ML-r²SCAN+rVV10 gives Rb$_2$Sn$_2$S$_3$ (C2/c) a modulus of elasticity in shear of 8.5 GPa.